Approximate values from a learned model for possibly hypothetical materials

## Sc8InAl2 in Immm
ML-r2SCAN meta-GGA results
plasma energy: 1.88 eV

## RuPd$_3$In$_4$ in Aea2, orthorhombic
ML-r2SCAN meta-GGA results
plasma energy: 4.48 eV

## Hf6MgSc3In2C3 in P1
ML-r2SCAN meta-GGA results
plasma energy: 2.26 eV

## La$_9$Te$_6$I$_4$ in P$\bar{1}$, triclinic
ML-r2SCAN+rVV10 results
plasma energy: 2.50 eV

## Ca6HfAlZnPt21 in P3
ML-r2SCAN meta-GGA results
plasma energy: 2.81 eV

## LaYRhIr in F-43m
ML-r2SCAN meta-GGA results
plasma energy: 3.44 eV

## ZrCuGa in F$\bar{4}$3m, cubic
ML-r2SCAN meta-GGA results
plasma energy: 0.94 eV

## Y6ZrN6F2 in R-3m
ML-r2SCAN+rVV10 results
plasma energy: 3.61 eV

## La$_3$MgIr$_4$ in P4/mmm, tetragonal
ML-r2SCAN meta-GGA results
plasma energy: 4.36 eV

## Sc$_3$Rh$_4$Al in I4/mmm, tetragonal
ML-r2SCAN meta-GGA results
plasma energy: 2.97 eV

## La2ScAl3 in R-3m
ML-r2SCAN meta-GGA results
plasma energy: 3.23 eV

## La$_2$VSi$_6$ in C222, orthorhombic
ML-r2SCAN meta-GGA results
plasma energy: 2.27 eV

## Ta4PtAuCN in C2/m
ML-r2SCAN meta-GGA results
plasma energy: 3.69 eV

## Sr$_2$ZrRu$_9$ in R$\bar{3}$m, rhombohedral
ML-r2SCAN meta-GGA results
plasma energy: 3.37 eV

## Pt$_2$Sn in Pnma, orthorhombic
ML-r2SCAN meta-GGA results
plasma energy: 4.37 eV

## NaPd$_5$Si$_2$ in Immm, orthorhombic
ML-r2SCAN meta-GGA results
plasma energy: 4.30 eV

## Ca$_5$Ga$_2$ in R$\bar{3}$m, rhombohedral
ML-r2SCAN meta-GGA results
plasma energy: 0.90 eV

## Zr$_{11}$Co$_4$Sn$_9$ in P3$_1$21, trigonal
ML-r2SCAN meta-GGA results
plasma energy: 1.57 eV

## Ba3SrLa8Pd4 in F-43m
ML-r2SCAN meta-GGA results
plasma energy: 1.54 eV

## SrLaAg$_2$ in I4/mmm, tetragonal
ML-r2SCAN meta-GGA results
plasma energy: 4.01 eV

## Ti4VGa3 in I4/mcm
ML-r2SCAN, from the Fermi surface results
⟨ħω_p⟩: 1.71 eV

## Ca$_9$B$_3$OsN$_9$ in P2$_1$/m, monoclinic
ML-r2SCAN meta-GGA results
plasma energy: 0.65 eV

## Cr$_4$IrC$_2$S in P$\bar{6}$m2, hexagonal
ML-r2SCAN meta-GGA results
plasma energy: 2.42 eV

## Er$_4$In$_7$Sn$_{21}$Sb$_{10}$ in C2, monoclinic
ML-r2SCAN meta-GGA results
plasma energy: 1.85 eV

## ordered BaIn$_{1.5}$Ga$_{0.5}$ in P$\bar{3}$m1, trigonal
ML-r2SCAN meta-GGA results
plasma energy: 2.67 eV

## C15 SrIr$_2$
ML-r2SCAN meta-GGA results
plasma energy: 3.62 eV

## Ca$_3$Pd$_7$Rh$_2$ in R$\bar{3}$m, rhombohedral
ML-r2SCAN meta-GGA results
plasma energy: 3.13 eV

## Ba$_4$V$_3$Ag$_2$S$_{12}$ in Pmn2$_1$, orthorhombic
ML-r2SCAN meta-GGA results
plasma energy: 0.50 eV

## Li2Lu6Si3IrPd8 in P63/mmc
ML-r2SCAN+rVV10 results
plasma energy: 2.74 eV

## Fe$_3$Mn in R$\bar{3}$m, rhombohedral
ML-r2SCAN meta-GGA results
plasma energy: 4.84 eV

## Ti$_4$GaN$_2$ in P6$_3$/mmc, hexagonal
ML-r2SCAN meta-GGA results
plasma energy: 3.02 eV

## MgTiNiPt in F-43m
ML-r2SCAN meta-GGA results
plasma energy: 3.18 eV